Compound; Space group; Case; Method; Lattice thermal conductivity at a grain size of 100 nm [W m⁻¹ K⁻¹]
Mn2NiO6; P42/mnm, #136; temp. 300 K; ML-r2SCAN+U; 15.1
CsLiSe3Th; Cmcm, #63; temp. 300 K; ML-r2SCAN+rVV10; 1.34
BaF7GaMn; P-1, #2; temp. 300 K; ML-r2SCAN+U; 1.03
Rb2Se2; Immm; at 300 K; ML-r2SCAN+rVV10; 0.81
CaLu3Mn2O5S2; I-4m2, #119; temp. 300 K; ML-DFT (r2SCAN); 2.95
Cl3FeK; P21/c, #14; temp. 300 K; ML-r2SCAN+rVV10; 0.78
Ca2N2Zn; Cmc21, #36; temp. 300 K; ML-DFT (r2SCAN); 4.6
In3LaSe6; P21/m, #11; temp. 300 K; ML-r2SCAN+rVV10; 0.72
Bi2S3; R-3c, #167; temp. 300 K; ML-DFT (r2SCAN); 1.09
Ge2O7Y2; P-1, #2; temp. 300 K; ML-DFT (r2SCAN); 1.85
Rb3BTe3; Cc; at 300 K; ML-r2SCAN+rVV10; 0.330
ordered Ba0.5Sr1.5Lu3ScS8; P42cm, #101; temp. 300 K; ML-r2SCAN+rVV10; 1.48
BeIn7Ga9Te7O46; P-31c; at 300 K; ML-DFT (r2SCAN); 4.07
Ba3O9RuV2; C2, #5; temp. 300 K; ML-r2SCAN+U; 2.63
BBr14Mn7Pd; R3, #146; temp. 300 K; ML-DFT (r2SCAN); 0.65
Br5K2La; Pnma, #62; temp. 300 K; ML-r2SCAN+rVV10; 0.46
ClHMg; C2/m, #12; temp. 300 K; ML-DFT (r2SCAN); 5.0
Al2Si2O7; Pnma; at 300 K; ML-DFT (r2SCAN); 8.3
Al2Se2Te; I41md, #109; temp. 300 K; ML-r2SCAN+rVV10; 1.81
BaBe2N2; I4/mcm, #140; temp. 300 K; ML-DFT (r2SCAN); 10.8
monoclinic BiCrO3; -; temp. 300 K; ML-r2SCAN+U; 2.45
Ba2SnGeAs2P2Se16; P4mm; at 300 K; ML-r2SCAN+rVV10; 0.363
B2GeMnO6; R-3, #148; temp. 300 K; ML-r2SCAN+U; 8.6
AgOSSb; P21, #4; temp. 300 K; ML-DFT (r2SCAN); 0.57
ordered Mg0.5Cd0.5Te0.5Se0.5; R3m, #160; temp. 300 K; ML-r2SCAN+rVV10; 3.65
BaGa2Se2Te2; P21, #4; temp. 300 K; ML-r2SCAN+rVV10; 0.77
CaIn2O6Ti; R3, #146; temp. 300 K; ML-DFT (r2SCAN); 4.02
BiHgInS4; Imma, #74; temp. 300 K; ML-DFT (r2SCAN); 0.81
KMnCl3; P21/c; at 300 K; ML-r2SCAN+rVV10; 0.65
EuHfS3; Pnma, #62; temp. 300 K; ML-DFT (r2SCAN); 1.72
PSr; Pbca, #61; temp. 300 K; ML-r2SCAN+rVV10; 2.37
BaBi2Ga2O7; C2; at 300 K; ML-DFT (r2SCAN); 1.23